Machine-learning estimates, not calculations

When a complex of an interstitial vanadium atom and gallium replacing carbon in 4H-SiC in P6₃mc, No. 186 is calculated with ML-HSE06, the pairing energy (neutral defects, > 0 is attractive) is 2.34 eV.
We ran ML-HSE06 on a complex of substitutional Hf on the O site and substitutional Y on the Hf site at nearest-neighbour separation in polar orthorhombic HfO2 (remark: shallow levels aren't counted) and found that its location of ε(+3/+1) above the valence band edge is 3.44 eV.